Estimates, from a fitted model

ML-estimated static permittivity
tetragonal Ba₂TbTaCe₀.₀₀₄₅La₀.₀₁₃₅O₆.₀₄ (space group I4/m): 34.2
Sn₂CuCaO₆: 12.9
Ag0.98Na0.02Br: 12.2
PrTaO₄ (praseodymium orthotantalate): 21.6
Zn₂Sm₂GeO₇: 13.6
Nb₂Ta₂Ba₅S₁₅: 37.4
Tb₄NCl₃O₆: 11.1
Cr₃Sc₇Ca₁₁O₂₆: 15.5
EuH3 (space group Pnma): 12.1
TmFe₃B₄O₁₂: 14.5
Ta₂ZrBaO₈: 76
BaBr₁.₈Cl₀.₂: 8.7
NaGeAlO₄: 6.1
NdLiO₂: 22.2
Ca₀.₆Sr₀.₄MnO₃: 36.9
K₀.₆Rb₀.₄Pb₂C₂O₆F: 22.1